Learned estimates of DFT results for possibly hypothetical materials (not calculations):

ML-r2SCAN run on Th3Pt3Sb4 in I-43d finished: formation energy per atom = -1.2 eV/atom
ML-r2SCAN run on crystalline Re₃Cr on a-HfO₂, interfacial oxygen 7 nm⁻² (remark: a learned potential made the glass) finished: unrelaxed W_sep = 2.2 J m-2
ML-r2SCAN run on ScCoRhSi₂ in I4̄m2 finished: intraband plasma frequency = 4.2 eV
ML-r2SCAN with HSE06's shift run on amorphous La₁₆Ge₁₂P₆₁Se₁₁ (remark: a learned potential made the glass; this method failed a lab check) finished: predicted optical band gap (Tauc) = 1.6 eV
ML-r2SCAN+rVV10 run on amorphous Si₀.₉₃Sr₀.₀₇O₁.₇₈₉N₀.₀₉₄ (remark: a learned potential made the glass) finished: elastic modulus = 73 GPa
ML-r2SCAN+rVV10 with HSE06 band edges run on magnesium(0001) deposited on rock salt-type lithium chloride (001) finished: Schottky barrier Φn = 3.6 eV
ML-r2SCAN+rVV10 run on Fm3̄m cesium hexachlorostannate (111) covered by P3̄m1 tin disulfide (0001) (remark: this method failed a lab check) finished: ideal work of separation = 0.2 J m-2
ML-r2SCAN+rVV10 with HSE06 band edges run on Fm3̄m thallium hexachloroplatinate (100)/Pnma LaAsTe(001) heterojunction finished: barrier height for holes going from Tl₂PtCl₆ to LaAsTe = -2.2 eV
ML-r2SCAN run on Y5Ti6NbAl5Zn in P4/mmm finished: compression modulus = 81 GPa
ML-HSE06 run on GdInMo₂BrClO₈ in Pm, O vacancy (VO) (remark: further charges may be stable) finished: donor level (+/0) above Ev = 2.4 eV
ML-r2SCAN with HSE06 band edges run on Ag₂BiSbS₄ in Imma, N substitutional on S (NS) (remark: further charges may be stable) finished: acceptor level (0/−) above Ev = 0.0 eV
ML-r2SCAN+rVV10 run on MgZn2Cd3Te3Se3 in R3m, (11-20) surface finished: valence band maximum below the vacuum level = 5.7 eV